YMg2Au8 in C2
functional: ML-r2SCAN meta-GGA
density of states at the Fermi level: 0.291 per eV per atom

NiSiO3 in P21/c, neutral Si monovacancy, Si-rich regime
functional: ML-r2SCAN+U
ΔM_tot: 0.51 μ_B

Ca6Sb2PN in Fm-3m
functional: ML-r2SCAN meta-GGA
bandgap calculated with spin–orbit coupling (SOC): 0.90 eV

Li10LuCdCo6O19 in P1, at 300 K
functional: ML-r2SCAN+U
lattice thermal conductivity: 4.9 W m⁻¹ K⁻¹